Rough figures, taken from calculations and perturbed at random

approximate HSE06 gives lithium migration by the interstitial mechanism in BeO [P63mc] (wurtzite, charge +1) a diffusion barrier (within the (0 0 1) plane) of 1.49 eV.
approximate r2SCAN gives mobile interstitial Br [-1] in GeO2 (α-quartz) a hopping barrier for long-range diffusion (along [0 0 1]) of 0.38 eV.
approximate HSE06 predicts that interstitial W, q = +3 in litharge-type SnO (unpaired electrons: 1) (remark: r2SCAN's barrier changed by +0.41 eV from the smaller supercell to the larger, so it may not be converged in the cell's size) has a hopping barrier for long-range diffusion (within the (0 0 1) plane) of 1.99 eV.
approximate HSE06 gives the +3 state of Sb atom at an interstitial site in ZrSiO4 (zircon-type) a migration barrier (along [0 0 1]) of 1.95 eV.
approximate r2SCAN predicts that interstitial Ge diffusion in BAs [F-43m] (zinc-blende, charge 0) has a long-range migration barrier (in all three dimensions) of 1.79 eV.
approximate HSE06 predicts that the Li interstitial in the +1 charge state in 4H-SiC has a hopping barrier for long-range diffusion (within the (0 0 1) plane) of 2.29 eV.
approximate r2SCAN gives interstitially diffusing Br with charge +1 in CaF2 (fluorite-type) a migration barrier (in all three dimensions) of 1.61 eV.
approximate HSE06 predicts that C migration by the interstitial mechanism in Al2O3 [R-3c] (corundum, charge +4) (remark: r2SCAN's barrier changed by +0.65 eV from the smaller supercell to the larger, so it may not be converged in the cell's size) has a migration barrier (in all three dimensions) of 4.12 eV.
approximate HSE06 gives Fe_i carrying total charge 0 in silicon (unpaired electrons: 2) a migration barrier (in all three dimensions) of 0.17 eV.
approximate r2SCAN predicts that the interstitial Ag atom in charge state 0 in bulk hexagonal BN (unpaired electrons: 1) has a migration energy (within the (0 0 1) plane) of 0.11 eV.
approximate HSE06 gives Mo interstitial [+3] in rutile SnO2 (unpaired electrons: 3) (remark: At the lowest form or the saddle a carrier is only weakly bound, and spreads over much of the supercell; If the spin changes on the way, to 1 unpaired electrons, the barrier in r2SCAN could be as low as 1.38 eV; If the spin changes on the way, to 1 unpaired electrons, the barrier in HSE06 could be as low as 1.51 eV) a migration barrier (along [1 0 0]) of 1.81 eV.
approximate HSE06 predicts that interstitially diffusing Li [+1] in HfZrO4 [Pc] (ordered ferroelectric) has an activation energy for migration (along [1 0 0]) of 1.25 eV.
approximate r2SCAN gives diffusing B interstitials with charge -1 in GaP [F-43m] (zinc-blende) a kinetic barrier to long-range diffusion (in all three dimensions) of 1.67 eV.
approximate r2SCAN gives the In_Ti-V_Ti pair in Ti (hcp) an activation energy for migration (within the (0 0 1) plane) of 0.62 eV.
approximate r2SCAN predicts that the interstitial Zr atom, q = +4 in LiTaO3 (rhombohedral) (remark: The r2SCAN search in the smaller supercell gave a path whose top lies 0.2 eV above this path's highest saddle in that same cell; In r2SCAN the search met a form with two or more host atoms on other elements' sites, 1.7 eV under the path's top) has an activation energy for migration (in all three dimensions) of 4.23 eV.
approximate r2SCAN predicts that the 0 state of Mo on interstitial sites in ZnTe (zinc-blende) (remark: The search reached its limit of time before it had tried every likely hop, so a lower path is likelier than usual; At the highest saddle the closed shell isn't the lowest electronic state; If the spin changes on the way, to 4 unpaired electrons, the barrier in r2SCAN could be as low as 0.58 eV; If the spin changes on the way, to 4 unpaired electrons, the barrier in HSE06 could be as low as 0.59 eV; If the spin changes on the way, to 2 unpaired electrons, the barrier in r2SCAN in the smaller cell could be as low as 1.16 eV) has a long-range migration barrier (in all three dimensions) of 1.7 eV.
approximate HSE06 predicts that Ca interstitial carrying total charge +2 in MoS2 [P63/mmc] (bulk 2H) (remark: r2SCAN's barrier changed by -0.28 eV from the smaller supercell to the larger, so it may not be converged in the cell's size) has an energy barrier for diffusion (excluding formation) (within the (0 0 1) plane) of 1.63 eV.
approximate HSE06 gives Ar_int(0) in monoclinic HfO2 a migration energy (within the (1 0 0) plane) of 2.28 eV.
approximate HSE06 predicts that the interstitial Be atom, q = +2 in InGaZnO4 [P2/m] (ordered crystalline) has a kinetic barrier to long-range diffusion (along [0 1 0]) of 1.43 eV.
approximate HSE06 predicts that diffusing W interstitials in the +4 charge state in In2O3 (bixbyite) (remark: In r2SCAN a form with the displaced host atom further from the guest, or the host further rearranged, lies up to 1.2 eV below the lowest compact form; If the spin changes on the way, to 2 unpaired electrons, the barrier in r2SCAN could be as low as 1.58 eV; If the spin changes on the way, to 2 unpaired electrons, the barrier in HSE06 could be as low as 1.50 eV) has a migration barrier (in all three dimensions) of 2.01 eV.
approximate r2SCAN predicts that Hf(i) carrying total charge +2 in bulk 2H-WSe2 (unpaired electrons: 2) (remark: r2SCAN's barrier changed by -0.15 eV from the smaller supercell to the larger, so it may not be converged in the cell's size) has a rate-limiting migration barrier (within the (0 0 1) plane) of 1.15 eV.
approximate HSE06 gives Sn on interstitial sites with charge 0 in HfSiO4 (zircon-type) (remark: The lowest form's or the saddle's largest moves, in the smaller cell and then in HSE06, add up to over 0.8 Å, so HSE06's value is less sure) an activation energy for migration (along [0 0 1]) of 0.48 eV.
approximate HSE06 gives Ta in interstitial configuration [+5] in Y2O3 (bixbyite) (remark: r2SCAN's barrier changed by -0.42 eV from the smaller supercell to the larger, so it may not be converged in the cell's size; In r2SCAN a form with the displaced host atom further from the guest, or the host further rearranged, lies up to 0.8 eV below the lowest compact form) a rate-limiting migration barrier (in all three dimensions) of 1.36 eV.
approximate HSE06 gives migration of interstitial Au in C [Fd-3m] (diamond-cubic, charge +1) a migration barrier (in all three dimensions) of 5.04 eV.
approximate r2SCAN gives Mg_W bound to a nearest-neighbour W vacancy in bcc W a migration barrier (in all three dimensions) of 1.59 eV.
approximate HSE06 gives C_N + V_N complex with charge 0 in orthorhombic Si2N2O a long-range migration barrier (along [0 0 1]) of 5.37 eV.
approximate r2SCAN gives In on the Ir site paired with a Ir vacancy in fcc Ir an energy barrier for diffusion (excluding formation) (in all three dimensions) of 2.8 eV.
approximate r2SCAN predicts that N_int, q = -3 in tetragonal ZrO2 (remark: With this defect the whole of the smaller supercell can distort from the tetragonal structure, and fall in r2SCAN by 1.6 eV; The lowest form's or the saddle's largest moves, in the smaller cell and then in HSE06, add up to over 0.8 Å, so HSE06's value is less sure) has a diffusion barrier (in all three dimensions) of 1.33 eV.
approximate r2SCAN predicts that interstitial Ar, q = 0 in zinc-blende GaSb has an activation energy for migration (in all three dimensions) of 1.34 eV.
approximate r2SCAN gives Y on La moving with a neighbouring V_La in charge state -3 in La2O3 (hexagonal) a migration barrier (within the (0 0 1) plane) of 1.62 eV.
approximate r2SCAN predicts that Cl on interstitial sites, q = +1 in Ga2O3 [C2/m] (β-phase) has a hopping barrier for long-range diffusion (along [0 1 0]) of 0.22 eV.
approximate r2SCAN predicts that B migration by the interstitial mechanism in CoSi2 [Fm-3m] (fluorite-type) (remark: The final single points moved r2SCAN's barrier by -0.30 eV, so it depends on the k-points, or on which electronic state a run finds; In r2SCAN a form with the displaced host atom further from the guest, or the host further rearranged, lies up to 0.7 eV below the lowest compact form) has an energy barrier for diffusion (excluding formation) (in all three dimensions) of 1.92 eV.